Values estimated by a neural network for materials that may not exist (not calculations).

YCoP (Imma) / ML-HSE / estimated bandgap: 0.00 eV
RbGaSiO4 (P3) / ML-HSE / estimated bandgap: 5.79 eV
CaSnGeO5 (P-1) / ML-HSE / estimated bandgap: 4.49 eV
Zr2Te4O11Cl2 (P-1) / ML-GW (G0W0 from HSE06) / estimated bandgap: 5.43 eV